Surrogate-model predictions

ML-estimated r2SCAN+rVV10 predicts that a hexagonal Zn(10-10)/tetragonal Sn(100) stack has a work of separation of 1 J/m2.

ML-estimated r2SCAN+rVV10 predicts that Im-3m Fe(110) on Pm-3m NbIr3(111) has a work of separation of 5.3 J/m2.

ML-estimated r2SCAN+rVV10 predicts that P4/mmm FePt(001) on Fm-3m LiF(100) (remark: this method failed a lab check: work of separation) has a work of separation of 1 J/m2.

ML-estimated r2SCAN+rVV10 predicts that an orthorhombic KNbO3(100)/orthorhombic FeP2(101) stack has a work of separation of 0.5 J/m2.

ML-estimated r2SCAN+rVV10 predicts that F-43m GaN(100) on P4/nmm LaOCl(001) has a work of separation of 0.3 J/m2.

ML-estimated r2SCAN+rVV10 predicts that a trigonal Zr5Te6(10-10)/tetragonal TiAl3(101) stack has a work of separation of 1.8 J/m2.

ML-estimated r2SCAN+rVV10 gives P63/mmc LiO(0001) on Pnma SrCO3(001) a work of separation of 1.5 J/m2.

ML-estimated r2SCAN+rVV10 predicts that a trigonal Sb2Te(0001)/bcc Cr(110) stack has a work of separation of 1.9 J/m2.